Machine-learning estimates, not calculations

formula; case; functional; pair binding energy (Pt_C(-2) + S_C(+2) → Pt_C–S_C(0)) [eV]
3C-SiC; sulfur in place of one carbon atom beside platinum in place of one carbon atom; surrogate HSE06; 1.53